Surrogate-model predictions

Crystal	Space group	Case	Method	Remark	Result
ZB InP	-	substitutional Sc impurity at the In site complexed with an In vacancy (Sc<sub>In</sub>–V<sub>In</sub>)	ML-predicted HSE06 hybrid DFT	shallow levels aren't counted	trap level E<sub>t</sub> − E<sub>v</sub> (2-/3-) 1.02 eV
wurtzite BeO	P6<sub>3</sub>mc, hexagonal	substitutional Hf impurity at the Be site complexed with Cu at an interstitial site (Hf<sub>Be</sub>–Cu<sub>i</sub>)	estimated HSE06 hybrid DFT	shallow levels aren't counted	trap level E<sub>t</sub> − E<sub>v</sub> (-/2-) 8.94 eV
monoclinic HfO<sub>2</sub>	-	substitutional Al impurity at the Hf site complexed with a substitutional Cu impurity at the Hf site (Al<sub>Hf</sub>–Cu<sub>Hf</sub>)	ML-predicted HSE06 hybrid DFT	shallow levels aren't counted	trap level E<sub>t</sub> − E<sub>v</sub> (-/2-) 1.41 eV
β-N<sub>4</sub>Si<sub>3</sub>	-	substitutional Sc impurity at the Si site complexed with a substitutional Ti impurity at the Si site (Sc<sub>Si</sub>–Ti<sub>Si</sub>)	ML-HSE06 hybrid DFT	shallow levels aren't counted	trap level E<sub>t</sub> − E<sub>v</sub> (2-/3-) 5.77 eV
α-quartz GeO<sub>2</sub>	P3<sub>1</sub>21, trigonal	substitutional N impurity at the O site complexed with a substitutional S impurity at the O site (N<sub>O</sub>–S<sub>O</sub>)	estimated HSE06 hybrid DFT	shallow levels aren't counted	trap level E<sub>t</sub> − E<sub>v</sub> (0/-) 3.56 eV
rutile O<sub>2</sub>Sn	P4<sub>2</sub>/mnm, tetragonal	substitutional Al impurity at the Sn site complexed with a substitutional Ca impurity at the Sn site (Al<sub>Sn</sub>–Ca<sub>Sn</sub>)	ML-HSE06 hybrid DFT	shallow levels aren't counted	trap level E<sub>t</sub> − E<sub>v</sub> (-/2-) 1.52 eV
alpha-Al<sub>2</sub>O<sub>3</sub>	-	substitutional Fe impurity at the Al site complexed with a native O interstitial (Fe<sub>Al</sub>–O<sub>i</sub>)	ML-estimated HSE06 hybrid DFT	shallow levels aren't counted	trap level E<sub>t</sub> − E<sub>v</sub> (0/-) 3.89 eV
zincite (OZn)	-	substitutional F impurity at the O site complexed with a substitutional La impurity at the Zn site (F<sub>O</sub>–La<sub>Zn</sub>)	ML-estimated HSE06 hybrid DFT	shallow levels aren't counted	trap level E<sub>t</sub> − E<sub>v</sub> (2+/0) 2.5 eV
zinc-blende GaP	F-43m, cubic	substitutional Ag impurity at the Ga site complexed with a substitutional As impurity at the P site (Ag<sub>Ga</sub>–As<sub>P</sub>)	estimated HSE06 hybrid DFT	shallow levels aren't counted	trap level E<sub>t</sub> − E<sub>v</sub> (-/2-) 0.94 eV
bixbyite In2O3	Ia-3	C on In's site next to W on In's site	ML-predicted HSE06 hybrid DFT	shallow levels aren't counted	trap level E<sub>t</sub> − E<sub>v</sub> (4+/3+) 2.25 eV
tetragonal SrTiO3	I4/mcm	Sc on Ti's site next to interstitial C	ML-estimated HSE06 hybrid DFT	shallow levels aren't counted	trap level E<sub>t</sub> − E<sub>v</sub> (2-/3-) 3.37 eV
N<sub>2</sub>OSi<sub>2</sub>	Cmc2<sub>1</sub>, orthorhombic	substitutional Fe impurity at the Si site complexed with a substitutional Sn impurity at the Si site (Fe<sub>Si</sub>–Sn<sub>Si</sub>)	ML-estimated HSE06 hybrid DFT	shallow levels aren't counted	trap level E<sub>t</sub> − E<sub>v</sub> (-/2-) 4.54 eV
BN	F-43m	As on B's site next to interstitial Fe	estimated HSE06 hybrid DFT	shallow levels aren't counted	trap level E<sub>t</sub> − E<sub>v</sub> (4+/3+) 0.23 eV
α-GaN	-	substitutional Ge impurity at the Ga site complexed with a substitutional Zr impurity at the Ga site (Ge<sub>Ga</sub>–Zr<sub>Ga</sub>)	ML-estimated HSE06 hybrid DFT	shallow levels aren't counted	trap level E<sub>t</sub> − E<sub>v</sub> (2+/+) 3.16 eV
zinc-blende AsB	-	substitutional I impurity at the As site complexed with a substitutional S impurity at the As site (I<sub>As</sub>–S<sub>As</sub>)	estimated HSE06 hybrid DFT	shallow levels aren't counted	trap level E<sub>t</sub> − E<sub>v</sub> (+/-) 1.77 eV
monoclinic ZrO2	P21/c	interstitial Na next to interstitial Na	surrogate HSE06 hybrid DFT	shallow levels aren't counted	trap level E<sub>t</sub> − E<sub>v</sub> (2+/0) 4.85 eV
InGaZnO4	P2/m	Cd on Ga's site next to Sr on Ga's site, an ordered alloy	ML-estimated HSE06 hybrid DFT	shallow levels aren't counted	trap level E<sub>t</sub> − E<sub>v</sub> (0/-) 0.79 eV
rhombohedral LaAlO3	R-3c	Be on Al's site next to C on La's site	estimated HSE06 hybrid DFT	shallow levels aren't counted	trap level E<sub>t</sub> − E<sub>v</sub> (+/0) 0.94 eV
4H-CSi	P6<sub>3</sub>mc, hexagonal	substitutional Al impurity at the C site complexed with O at an interstitial site (Al<sub>C</sub>–O<sub>i</sub>)	ML-estimated HSE06 hybrid DFT	shallow levels aren't counted	trap level E<sub>t</sub> − E<sub>v</sub> (-/3-) 3.08 eV
zircon-type HfO<sub>4</sub>Si	-	substitutional La impurity at the Hf site complexed with a substitutional Na impurity at the Si site (La<sub>Hf</sub>–Na<sub>Si</sub>)	surrogate HSE06 hybrid DFT	shallow levels aren't counted	trap level E<sub>t</sub> − E<sub>v</sub> (-/2-) 1.79 eV
beta-Ga<sub>2</sub>O<sub>3</sub>	C2/m, monoclinic	Ga vacancy complexed with Na at an interstitial site (V<sub>Ga</sub>–Na<sub>i</sub>)	ML-estimated HSE06 hybrid DFT	shallow levels aren't counted	trap level E<sub>t</sub> − E<sub>v</sub> (+/0) 1.12 eV
α-quartz O<sub>2</sub>Si	-	substitutional N impurity at the O site complexed with a substitutional Sr impurity at the Si site (N<sub>O</sub>–Sr<sub>Si</sub>)	ML-estimated HSE06 hybrid DFT	shallow levels aren't counted	trap level E<sub>t</sub> − E<sub>v</sub> (2-/3-) 5.77 eV
2H-S<sub>2</sub>W	P6<sub>3</sub>/mmc, hexagonal	substitutional Te impurity at the S site complexed with a W vacancy (Te<sub>S</sub>–V<sub>W</sub>)	ML-HSE06 hybrid DFT	shallow levels aren't counted	trap level E<sub>t</sub> − E<sub>v</sub> (0/-) 0.36 eV
anatase (O<sub>2</sub>Ti)	-	substitutional Li impurity at the Ti site complexed with a substitutional Na impurity at the Ti site (Li<sub>Ti</sub>–Na<sub>Ti</sub>)	ML-HSE06 hybrid DFT	shallow levels aren't counted	trap level E<sub>t</sub> − E<sub>v</sub> (2-/4-) 1.77 eV
HfO<sub>4</sub>Zr	Pc, monoclinic	substitutional B impurity at the Zr site complexed with a substitutional La impurity at the Hf site (B<sub>Zr</sub>–La<sub>Hf</sub>), long-range-ordered alloy	ML-HSE06 hybrid DFT	shallow levels aren't counted	trap level E<sub>t</sub> − E<sub>v</sub> (2+/+) 0.54 eV
zinc-blende GeSi	F-43m, cubic	substitutional Sr impurity at the Ge site complexed with Mn at an interstitial site (Sr<sub>Ge</sub>–Mn<sub>i</sub>), long-range-ordered alloy	ML-estimated HSE06 hybrid DFT	shallow levels aren't counted	trap level E<sub>t</sub> − E<sub>v</sub> (+/0) 0.38 eV
zinc-blende CdTe	-	substitutional O impurity at the Te site complexed with N at an interstitial site (O<sub>Te</sub>–N<sub>i</sub>)	surrogate HSE06 hybrid DFT	shallow levels aren't counted	trap level E<sub>t</sub> − E<sub>v</sub> (2+/+) 0.06 eV
cubic diamond (C)	-	substitutional Cu complexed with substitutional O (Cu<sub>C</sub>–O<sub>C</sub>)	ML-predicted HSE06 hybrid DFT	shallow levels aren't counted	trap level E<sub>t</sub> − E<sub>v</sub> (0/-) 2.08 eV
wurtzite AlN	P6<sub>3</sub>mc, hexagonal	substitutional As impurity at the Al site complexed with an Al vacancy (As<sub>Al</sub>–V<sub>Al</sub>)	estimated HSE06 hybrid DFT	shallow levels aren't counted	trap level E<sub>t</sub> − E<sub>v</sub> (2+/+) 0.73 eV
zinc-blende AlAs	F-43m, cubic	substitutional Li impurity at the Al site complexed with a substitutional Nb impurity at the Al site (Li<sub>Al</sub>–Nb<sub>Al</sub>)	ML-estimated HSE06 hybrid DFT	shallow levels aren't counted	trap level E<sub>t</sub> − E<sub>v</sub> (-/2-) 1.85 eV
cubic TeZn	-	substitutional Ag impurity at the Zn site complexed with a substitutional La impurity at the Zn site (Ag<sub>Zn</sub>–La<sub>Zn</sub>)	surrogate HSE06 hybrid DFT	shallow levels aren't counted	trap level E<sub>t</sub> − E<sub>v</sub> (+/0) 0.03 eV